Source of all values: a machine-learned model estimating the named method's output, not calculations or measurements. Some random noise has been added.

We consider As on Ge's site next to interstitial Cu in zinc-blende SiGe (F-43m, an ordered alloy), for which the ML-predicted hybrid DFT (HSE06) binding energy (positive if they attract) (between neutral defects) is -0.2 eV.
According to ML-predicted hybrid DFT (HSE06), the total cluster binding energy for a vacancy decorated with one In and two Zn on adjacent substitutional sites in diamond cubic Si (Fd-3m) (remark: all defects neutral) equals about 5.2 eV.
With the ML-predicted hybrid DFT (HSE06) functional, the binding energy (positive if they attract) (between neutral defects) for Be on Si's site next to vanadium on Si's site in diamond cubic Si (Fd-3m) works out to 1.8 eV.
The predicted binding energy Eb (energy released on pairing) for neutral defects for Ba on Si's site next to interstitial B in diamond cubic Si (Fd-3m), using ML-predicted hybrid DFT (HSE06), is 3.6 eV.
The E_bind (positive means attraction) for neutral defects for the H_Si-F_Ge complex in zincblende SiGe (ordered alloy phase), according to ML-predicted hybrid DFT (HSE06), is 2.5 eV.
For the attachment energy (one extra neutral interstitial joining a neutral cluster, positive if bound) for the complex formed when an interstitial S atom joins a cluster of four Sn substituted next to a vacancy in diamond cubic Si (Fd-3m), the ML-predicted hybrid DFT (HSE06) value is 3.01 eV.
At the ML-predicted hybrid DFT (HSE06) level, the association energy for neutral pair from neutral constituents (energy cost of separating the pair) for Be on Ge's site next to Ca on Ge's site in zinc-blende SiGe (F-43m, an ordered alloy) is 1.2 eV.
Density functional theory with ML-predicted hybrid DFT (HSE06) puts the complex binding energy (positive means attraction) for neutral pair from neutral constituents for a substitutional H impurity adjacent to a Ti interstitial in elemental silicon-I at 2.86 eV.
ML-predicted hybrid DFT (HSE06) predicts the neutral-interstitial binding energy for the complex formed when one Ta atom in an interstitial position joins a vacancy decorated with four Al on adjacent substitutional sites in diamond cubic Si (Fd-3m) to be 1.68 eV.
Using ML-predicted hybrid DFT (HSE06), we find that the interstitial trapping energy for the Nb_i defect held at the Ge4V cluster in diamond cubic silicon (Fd-3m) (remark: all defects neutral) is about 2.48 eV.
Q: What is the ML-predicted hybrid DFT (HSE06) interstitial binding energy (relative to the existing neutral cluster and a distant neutral interstitial, positive if bound) for C at an interstitial site bound to the vacancy-centred GaV cluster in diamond-cubic Ge? A: 5.08 eV.
In ML-predicted hybrid DFT (HSE06), the trap binding energy (last interstitial only, all species neutral, positive if trapped) associated with an interstitial C atom attached to the C3V complex in diamond-cubic Ge (Fd-3m) is 4.7 eV.
This section concerns the dopant-decorated vacancy C2V in Si with an interstitial B atom attached (remark: all defects neutral), whose binding energy of the added interstitial in ML-predicted hybrid DFT (HSE06) is about 5.2 eV.
